Rough figures, taken from calculations and perturbed at random.

Within approximate r2SCAN, the (-1/-2) defect level above the top of the valence band for the point defect Vac_Mg in rock salt MgO comes to 0.56 eV.
Next is the (As_C–Al_C) defect complex in cubic C (Fd-3m), where approximate r2SCAN puts the (+2/+1) defect level above the top of the valence band at about 0.23 eV.
Note on P on Si's site next to P on Si's site in diamond cubic Si (Fd-3m): (+1/0) defect level above the top of the valence band with approximate HSE06 is 0.8 eV.
With approximate PBE0, the (+1/-1) defect level above the top of the valence band for the (Hf_La–Al_La) defect complex in A-type La2O3 is about 5.29 eV.
The approximate r2SCAN functional places the (0/-1) defect level above the top of the valence band for Ga on Hf's site next to Ti on Hf's site in HfZrO4 (Pc, an ordered alloy) at 0.2 eV.
The (-2/-3) defect level above the top of the valence band obtained with approximate PBE0 for the point defect Vac_In in monoclinic Ga1 In1 O4 Zn1 (P2/m, long-range-ordered alloy) is 2.0 eV.
In the case of N on O's site next to Sr on Hf's site in monoclinic HfO2 (P21/c) (remark: N_O–Sr_Hf(0) has rearranged away from the named sites; the host may rearrange around N_O–Sr_Hf(0)), the (0/-1) defect level above the top of the valence band from approximate HSE06 is 2.23 eV.
Based on approximate HSE06, the (-1/-2) defect level above the top of the valence band for the (Ga_Al–C_O) defect complex in alpha-Al2O3 is estimated at about 5.16 eV.
